AgMg(110) deposited on InTaO$_{4}$($\bar{1}$11) by ML-r²SCAN+rVV10 with HSE06 band edges => electron barrier 1.5 eV
Er$_{5}$Si$_{3}$/SiGe(110) Schottky contact by ML-r²SCAN with HSE06 band edges (remark: this method failed a lab check; 4f levels left out) => electron barrier 0.6 eV
Sr$_{2}$CoO$_{6}$H$_{6}$ (P2$_{1}$/c) by ML-HSE06 => electronic permittivity 2.9
amorphous Sb85Al11Ti4 oxynitride with 35% N by an ML model of a learned potential => density 5.1 g/cm³